A fitted model's guesses for possibly hypothetical materials.

At the ML-HSE level, WMo7Bi8Zr8O48 (space group C2) shows a predicted band gap of 1.51 eV.